Predictions of a model fitted to DFT for real and hypothetical materials (not calculations)

We ran ML-DFT-r2SCAN on Ag2Se in C2/m and found that its electron band mass is 0.253 m0.